Neural-network predictions for real and hypothetical materials (not first-principles results)

* junction between β-Al0.25Ga1.75O3 and β-Al0.25In0.5Ga1.25O3 grown on β-Al1.25Ga0.75O3(010): an ML model of a dielectric-dependent hybrid+SOC (remark: this method failed a lab check) valence band offset (first layer relative to the second layer) -0.19 eV
* β-Al1.25Ga0.75O3/β-In0.25Ga1.75O3 on β-Al1.25Ga0.75O3(010): an ML model of a dielectric-dependent hybrid+SOC (remark: this method failed a lab check) valence band offset (first layer relative to the second layer) -0.10 eV
* β-In0.5Ga1.5O3/β-AlIn0.5Ga0.5O3 on β-Al0.25Ga1.75O3(010): an ML model of a dielectric-dependent hybrid+SOC (remark: this method failed a lab check) valence band offset (first layer relative to the second layer) 0.09 eV
* junction between β-In0.5Ga1.5O3 and β-AlIn0.25Ga0.75O3 grown on β-Al0.75Ga1.25O3(001): an ML model of a dielectric-dependent hybrid+SOC (remark: this method failed a lab check) valence band offset (first layer relative to the second layer) 0.31 eV
* β-Al0.75In0.25GaO3/β-In0.5Ga1.5O3 on β-AlGaO3(001): an ML model of a dielectric-dependent hybrid+SOC (remark: this method failed a lab check) valence band offset (first layer relative to the second layer) -0.19 eV
* junction between strontium zirconate and SrZr0.25Sn0.75O3 grown on PrScO3(001): an ML model of a dielectric-dependent hybrid+SOC (remark: this method failed a lab check) valence band offset (first layer relative to the second layer) 0.12 eV
* junction between BaZr0.75Ti0.25O3 and Ba0.5Ca0.5SnO3 grown on LaInO3(001): an ML model of a dielectric-dependent hybrid+SOC (remark: this method failed a lab check) valence band offset (first layer relative to the second layer) 0.38 eV
* junction between sodium tantalate and lead metagermanate grown on Ba0.5Pb0.5HfO3(001): an ML model of a dielectric-dependent hybrid+SOC (remark: this method failed a lab check) valence band offset (first layer relative to the second layer) -0.68 eV